Values estimated by a neural network for materials that may not exist (not simulated directly).

ML-r2SCAN + spin-orbit coupling predicts that Sb2CAsH3F14 (P21/m) has a coefficient α of the linear-in-k spin splitting in the conduction band of 0.000 eV Å.
ML-r2SCAN + spin-orbit coupling gives ZrNF (R-3m) a coefficient α of the linear-in-k spin splitting in the conduction band of 0.000 eV Å.
ML-r2SCAN + spin-orbit coupling predicts that Fr3CsTl2I2Cl4 (I4/mmm) has a coefficient α of the linear-in-k spin splitting in the conduction band of 0.000 eV Å.
ML-r2SCAN + spin-orbit coupling gives BaCaSiTe4 (P21/m) a coefficient α of the linear-in-k spin splitting in the conduction band of 0.000 eV Å.
ML-r2SCAN + spin-orbit coupling predicts that H9C14BrO7 (R-3m) has a coefficient α of the linear-in-k spin splitting in the conduction band of 0.000 eV Å.
ML-r2SCAN + spin-orbit coupling predicts that YTi6In7O24 (P21) has a coefficient α of the linear-in-k spin splitting in the conduction band of 0.055 eV Å.
ML-r2SCAN + spin-orbit coupling gives Rb2Pt(BN)4 (Imma) a coefficient α of the linear-in-k spin splitting in the conduction band of 0.000 eV Å.
ML-r2SCAN + spin-orbit coupling gives C12H14Cl2O6S (C2/c) a coefficient α of the linear-in-k spin splitting in the conduction band of 0.000 eV Å.
ML-r2SCAN + spin-orbit coupling predicts that K3NaBe2Cl8 (P-3m1) has a coefficient α of the linear-in-k spin splitting in the conduction band of 0.000 eV Å.
ML-r2SCAN + spin-orbit coupling predicts that the mercury aluminum sulfide HgAl2S4 (I-4) has a coefficient α of the linear-in-k spin splitting in the conduction band of 0.066 eV Å.
ML-r2SCAN + spin-orbit coupling predicts that the lanthanum gold zinc phosphide LaAuZnP2 (P3m1) has a coefficient α of the linear-in-k spin splitting in the conduction band of 0.289 eV Å.
ML-r2SCAN + spin-orbit coupling predicts that the cesium silver thorium oxide CsAgThO3 (Cm) has a coefficient α of the linear-in-k spin splitting in the conduction band of 0.081 eV Å.
ML-r2SCAN + spin-orbit coupling predicts that the rubidium sodium zinc bromide RbNaZnBr4 (P21/m) has a coefficient α of the linear-in-k spin splitting in the conduction band of 0.000 eV Å.
ML-r2SCAN + spin-orbit coupling gives the strontium calcium zirconium sulfide SrCa3Zr4S12 (P3m1) a coefficient α of the linear-in-k spin splitting in the conduction band of 0.063 eV Å.
ML-r2SCAN + spin-orbit coupling gives Cd4Te3I2 (I-4m2) a coefficient α of the linear-in-k spin splitting in the conduction band of 0.113 eV Å.
ML-r2SCAN + spin-orbit coupling predicts that Si5H5BF4KPO (Pbcm) has a coefficient α of the linear-in-k spin splitting in the conduction band of 0.000 eV Å.